ML estimates for real and hypothetical materials (not simulated directly).

[ML-DD-RSH-CAM] Mg3HgO4 (magnesium mercury oxide) (space group Cmmm), hydrogen interstitial (remark: further charges may be stable): transition level above valence band (+1/0) = 3.24 eV
[ML-r2SCAN with HSE06 band edges] Li4TaNb3O12 (space group R3), W on Ta's site (remark: further charges may be stable): transition level above valence band (+1/0) = 4.20 eV
[ML-r2SCAN with HSE06 band edges] Ti3Sn7O20 (titanium tin oxide) (space group Cmmm), fluorine substituting for oxygen (remark: further charges may be stable): transition level above valence band (+1/0) = 3.14 eV
[ML-DFT-HSE06] Zn5Se4O (space group R3m), thulium substituting for zinc (remark: further charges may be stable; 4f levels left out): transition level above valence band (+1/0) = 1.77 eV
[ML-r2SCAN with HSE06 band edges] Mg2TiO4 (magnesium orthotitanate) (space group Pnma), titanium-on-magnesium antisite defect (remark: further charges may be stable): transition level above valence band (+1/0) = 4.63 eV
[ML-r2SCAN with HSE06 band edges] ScTaO4 (scandium tantalate) (space group Pnc2), fluorine substituting for oxygen (remark: further charges may be stable): transition level above valence band (+1/0) = 4.72 eV
[ML-r2SCAN+rVV10 with HSE06 band edges] Ba3AsN (space group P6_3/mmc), nitrogen interstitial (remark: further charges may be stable): transition level above valence band (+1/0) = 0.64 eV
[ML-DFT-HSE06] Sc2ZnO6 (scandium zinc oxide) (space group P4_2/mnm), hydrogen interstitial (remark: further charges may be stable): transition level above valence band (+1/0) = 0.97 eV
[ML-DFT-HSE06] Ba3Sr3Sb2N2 (space group P63/mmc), Si on Sb's site (remark: further charges may be stable): transition level above valence band (+1/0) = 0.16 eV
[ML-DFT-HSE06] CdAg2SiTeSe3 (space group Cm), thulium substituting for cadmium (remark: further charges may be stable; 4f levels left out): transition level above valence band (+1/0) = 1.18 eV
[ML-DFT-HSE06] Rb3BO3 (rubidium orthoborate) (space group R-3c), boron-site vacancy (remark: further charges may be stable): transition level above valence band (+1/0) = 1.17 eV
[ML-DD-RSH-CAM] YF3 (yttrium fluoride) (space group R-3c), fluorine-site vacancy (remark: further charges may be stable): transition level above valence band (+1/0) = 8.97 eV